Q: What does ML-r²SCAN+rVV10 give for monolayer α-In2Se3 (tetrahedral In down) on RhTe2?
A: The work per unit area to rigidly separate the interface is 0.28 J/m2.

Task: estimate the ML-r2SCAN result for NdOCl (P4/nmm).
Answer: CBM effective mass 0.64 m_0

Q: What does ML-r²SCAN+rVV10 give for amorphous Sr42Mg41P14Pd3 oxide (remark: a learned potential made the glass)?
A: The ρ is 3.88 g/cc.

Q: What does ML-r²SCAN+rVV10 give for a (101)-oriented Y4SnPTe2 surface (P2/m)?
A: The vacuum work function is 3.44 eV.